Estimates for ideal, clean interfaces

[ML-predicted r²SCAN+rVV10] P-3m1 Co2AlSi2(11-20) on Pm-3n V3Ge(110): work of separation (WoS) = 4.47 J/m2